Estimates, from a fitted model

# ML-estimated point of fusion [kelvin]; ML-estimated formation enthalpy [eV atom⁻¹]; ML-estimated hardness [GPa]; ML-estimated atomic volume Ω [Å³]; ML-estimated thermal conductivity λ [W m⁻¹ K⁻¹]
CdGe | 550 0.07 1.56 22 20.8
Pr<sub>26</sub>Pt<sub>8</sub>In<sub>9</sub> | 1300 -0.76 3.12 29 3.17
Ho<sub>3</sub>S<sub>4</sub> | 2100 -2.33 3.82 21 3.71
ClBr | 220 -0.12 0.459 31 1.24
VBr<sub>3</sub>O | 390 -1.22 1.30 27 0.89
CaY<sub>2</sub>S<sub>4</sub> | 1900 -2.40 3.19 23 2.43
Mg<sub>57</sub>Ni<sub>13</sub> | 880 -0.07 2.37 19.6 51
Na3SbO3 | 970 -1.73 2.51 15.5 2.03
K3GdBr6 (Fm-3m, #225) | 960 -2.09 0.469 36 0.84
Cs2SnAs2S6 (P-3) | 800 -0.72 0.68 29 0.78
SrV<sub>3</sub>W<sub>5</sub> | 2200 0.08 7.9 17.0 19.7
TlTe2Cl5 | 520 -0.73 0.70 30 0.59
SbOBr (antimonyl bromide) | 660 -1.13 1.28 23 1.48
Cu2HgSnO4 (I-42m) | 1200 -0.95 3.09 14.0 3.09
ordered Cs<sub>1.5</sub>Li<sub>0.5</sub>Ni<sub>3</sub> | 820 0.04 1.87 26 9.7
Ce2OI2 | 1500 -2.32 2.19 30 1.13
Nd<sub>4</sub>H<sub>6</sub>S<sub>3</sub>O<sub>18</sub> | 1100 -2.32 3.09 11.2 1.73
tetragonal La<sub>2</sub>Te (No. 139) | 1900 -1.14 1.81 33 6.8
Li4LaYS5 | 1500 -1.91 2.49 19.5 1.39
Pd<sub>3</sub>Cu | 1500 -0.08 1.44 14.1 84
Y<sub>0.87</sub>B<sub>1.88</sub>H<sub>0.12</sub> | 2200 -0.75 14.6 11.7 38.4
Be<sub>3</sub>As<sub>2</sub> (beryllium arsenide) | 1800 -0.28 6.0 14.3 16.2
Fe<sub>1.28</sub>Ti<sub>0.72</sub>O<sub>3</sub> | 1800 -2.31 7.3 11.0 4.04
KTl<sub>2</sub>SeS<sub>5</sub> | 660 -0.41 0.79 27 0.61